Estimated by a model fitted to DFT

Task: estimate the ML-estimated r2SCAN+rVV10 result for a film of fcc Cu (100) on tetragonal Cu₂HgGeS₄ (110) (remark: this method failed a lab check: work of separation).
Answer: work of separation 1.82 J/m²

Q: What does ML-estimated r2SCAN+rVV10 give for a film of orthorhombic antiperovskite Ca₃AsN (100) on orthorhombic perovskite NaMgF₃ (001)?
A: The work of separation is 0.52 J/m².